## Sn2Ba3N2 (P-42m)
ML-DFT-r2SCAN results
imaginary part of the dielectric constant due to interband transitions at 0.5 eV: 5.8

## RhFe5Ga2V2 (P-31m)
ML-DFT-r2SCAN results
imaginary part of the dielectric constant due to interband transitions at 0.5 eV: 76

## AlAuNi4Hf2 (Pm)
ML-DFT-r2SCAN results
imaginary part of the dielectric constant due to interband transitions at 0.5 eV: 56

## CuAsSe (P-3m1)
ML-DFT-r2SCAN results
imaginary part of the dielectric constant due to interband transitions at 0.5 eV: 29.0

## Zr6Ge2B (R3m)
ML-DFT-r2SCAN results
imaginary part of the dielectric constant due to interband transitions at 0.5 eV: 50

## IrY3Ge7 (Amm2)
ML-DFT-r2SCAN results
imaginary part of the dielectric constant due to interband transitions at 0.5 eV: 65

## Au3AgGaMg11 (R-3m)
ML-DFT-r2SCAN results
imaginary part of the dielectric constant due to interband transitions at 0.5 eV: 110

## InZnTa2 (P4/mmm)
ML-DFT-r2SCAN results
imaginary part of the dielectric constant due to interband transitions at 0.5 eV: 35.7

## Au2In3Mg (C2/m)
ML-DFT-r2SCAN results
imaginary part of the dielectric constant due to interband transitions at 0.5 eV: 123

## Sn4Pd6Y (C2/m)
ML-DFT-r2SCAN results
imaginary part of the dielectric constant due to interband transitions at 0.5 eV: 83

## Sr4Ag2In (R-3m)
ML-DFT-r2SCAN results
imaginary part of the dielectric constant due to interband transitions at 0.5 eV: 74

## Zn8Pt4La (I4/mmm)
ML-DFT-r2SCAN results
imaginary part of the dielectric constant due to interband transitions at 0.5 eV: 107